Predictions of a model fitted to DFT (not calculations):

Within ML-DFT-r2SCAN, Ca2Pt3O8 [C2/m] is found to have a K0 of 131 GPa.

NbPd6Ga [P-6m2] was studied in ML-DFT-r2SCAN, where its K0 equals 194 GPa.

Within ML-DFT-r2SCAN, Mg2Cu3Be [P6_3/mmc] is found to have a K0 of 101 GPa.

Within ML-DFT-r2SCAN, YPd2Pt [Im-3m] is found to have a K0 of 154 GPa.

ZnGaGe8As7Rh7 [I-42m] was studied in ML-DFT-r2SCAN, where its K0 equals 135 GPa.

Pd2TiS4 [Pbam] was studied in ML-r2SCAN+rVV10, where its K0 equals 58 GPa.

Within ML-DFT-r2SCAN, Sr2Ir4GaGe3 [P-4m2] is found to have a K0 of 138 GPa.

KGaTe2 [P3m1] was studied in ML-r2SCAN+rVV10, where its K0 equals 25 GPa.

Within ML-DFT-r2SCAN, Sc6AsS3 [P2_1/m] is found to have a K0 of 87 GPa.

Ta4Rh5As5 [I-4] was studied in ML-DFT-r2SCAN, where its K0 equals 171 GPa.

HfF4 [P2_1/c] was studied in ML-DFT-r2SCAN, where its K0 equals 101 GPa.

Within ML-DFT-r2SCAN, Nd5FeCoSe12 [Cmmm] is found to have a K0 of 66 GPa.

Y3SiV2 [I4/mmm] was studied in ML-DFT-PBEsol, where its K0 equals 71 GPa.

TaCuAs [Cmm2] was studied in ML-DFT-r2SCAN, where its K0 equals 169 GPa.

Ga5As3S3 [Cm] was studied in ML-r2SCAN+rVV10, where its K0 equals 56 GPa.

Bi2CoSnO6 [P-1] was studied in ML-r2SCAN+U, where its K0 equals 118 GPa.

Within ML-r2SCAN+U, HfVSi2O7 [C2] is found to have a K0 of 165 GPa.

CaLaLi5Ga2 [P4/mmm] was studied in ML-DFT-r2SCAN, where its K0 equals 29 GPa.

SrMg7Ir16O32 [Fd-3m] was studied in ML-DFT-r2SCAN, where its K0 equals 185 GPa.

Mg5Co10Si16 [F-43m] was studied in ML-DFT-r2SCAN, where its K0 equals 157 GPa.

CuAlAs2Se6 [Pbca] was studied in ML-r2SCAN+rVV10, where its K0 equals 22 GPa.

Within ML-DFT-r2SCAN, Zn4NiPd3 [P2/m] is found to have a K0 of 156 GPa.

Within ML-DFT-r2SCAN, Y7Bi3O10F10 [Pm] is found to have a K0 of 111 GPa.

Y5Al12FePt6 [P4/mmm] was studied in ML-DFT-r2SCAN, where its K0 equals 118 GPa.